Surrogate-model predictions

Formula	Space group	Case	Functional	Result
crystalline InGaZnO4, with Ga and Zn ordered in rows	-	Re at a site normally held by Ga directly beside Fe at a site normally held by In	ML-HSE06	pair binding energy (Fe_In(0) + Re_Ga(+3) → Fe_In–Re_Ga(+3)) 0.15 eV
diamond-cubic Ge	-	Zn on Ge's site next to Zn on Ge's site	ML-HSE06	E_B (neutral) -0.11 eV
polar orthorhombic HfO2	-	complex of a single W atom replacing Hf and Mn at a site normally held by Hf at nearest-neighbour separation	ML-HSE06	equilibrium binding energy at the conduction band's bottom -1.66 eV
baddeleyite (ZrO2)	-	Si_O-Sr_Zr pair	surrogate HSE06	binding energy associated with Si_O(+4) + Sr_Zr(-2) → Si_O–Sr_Zr(+2) 2.4 eV
hafnon, HfSiO4	-	La on Hf's site next to interstitial Be	surrogate HSE06	binding energy at E_F = mid-gap 1.04 eV
cubic In2O3	-	one C atom in an interstitial position and the Li interstitial on neighbouring sites	estimated HSE06	energy gain upon C_i(+2) + Li_i(+1) → C_i–Li_i(+3) -0.35 eV
zincite (ZnO)	-	Al occupying one Zn site with an interstitial Zn atom as its nearest neighbour	surrogate HSE06	defect-pair binding energy for Al_Zn(+1) + Zn_i(+2) → Al_Zn–Zn_i(+3) -1.08 eV
2H-WSe2	-	F_Se-O_i pair	surrogate HSE06	binding energy associated with F_Se(+1) + O_i(0) → F_Se–O_i(+1) 0.67 eV
beta-Si3N4	-	nearest-neighbor pair of Lu on the Si site and I on the N site	ML-HSE06	defect-pair binding energy for I_N(+2) + Lu_Si(-1) → I_N–Lu_Si(+1) 1.87 eV
2H-MoS2	-	Li on Mo's site next to Ti on Mo's site	surrogate HSE06	association energy for Li_Mo(0) + Ti_Mo(0) → Li_Mo–Ti_Mo(0) 0.76 eV
HfZrO4	Pc	complex of a C_O substitution and a F_i interstitial, an ordered alloy	ML-HSE06	binding energy of the complex formed via C_O(+2) + F_i(-1) → C_O–F_i(+1) 1.69 eV
zinc-blende GaAs	-	O_As-Sc_Ga complex	ML-estimated HSE06	charge-conserving binding energy for O_As(+1) + Sc_Ga(0) → O_As–Sc_Ga(+1) 0.75 eV